Approximate values: calculated results with some random noise added.

For the E_bind (> 0 is attractive) for (B_Al–H_i) (q = -1) formed from B_Al (q = 0) + H_i (q = -1) of the boron-hydrogen pair (B_Al–H_i) in AlN, approximate r2SCAN meta-GGA yields about -0.23 eV.
Applied to the carbon-carbon pair (C_As–C_As) in AlAs, approximate HSE06 hybrid DFT gives the E_bind (> 0 is attractive) for (C_As–C_As) (q = -2) formed from C_As (q = -1) + C_As (q = -1) as -0.71 eV.
Based on approximate PBE0, the E_bind (> 0 is attractive) for (F_O–Si_Ga) (q = +2) formed from F_O (q = +1) + Si_Ga (q = +1) for the fluorine-silicon pair (F_O–Si_Ga) in GaInO4Zn (P2/m, an ordered alloy) is estimated at -0.4 eV.
Question: For the iron-tin pair (Fe_Ga–Sn_Ga) in monoclinic Ga2O3, what is the E_bind (> 0 is attractive) for Fermi energy at mid-gap in approximate HSE06 hybrid DFT? Answer: -0.07 eV.
Modelling the gallium-germanium pair (Ga_Si–Ge_Si) in 4H-CSi with approximate HSE06 hybrid DFT, one finds that the E_bind (> 0 is attractive) for (Ga_Si–Ge_Si) (q = -1) formed from Ga_Si (q = -1) + Ge_Si (q = 0) is about -0.13 eV.
Going by approximate HSE06 hybrid DFT, the E_bind (> 0 is attractive) for Fermi level at the host's own trapped hole's level for La on Hf's site next to interstitial F in monoclinic HfO2 (P21/c) (remark: the host may rearrange around La_Hf–F_i(+1); a lower state of La_Hf–F_i(+1) may be missing; the host may rearrange around La_Hf(+2); F_i(+1) can rearrange into a lower defect; F_i can rearrange into a lower defect) should be 1.43 eV.
The short answer is that the approximate HSE06 hybrid DFT E_bind (> 0 is attractive) for Fermi energy at the conduction band edge for the silver-vacancy pair (Ag_Zn–v_S) in cubic SZn is about 0.7 eV.
Result for Hf on Al's site next to interstitial O in α-Al2O3 (R-3c) (remark: the host may rearrange around Hf_Al–O_i(-2)), approximate PBE0 level, E_bind (> 0 is attractive) for (Hf_Al–O_i) (q = -2) formed from Hf_Al (q = 0) + O_i (q = -2): about 1.41 eV.
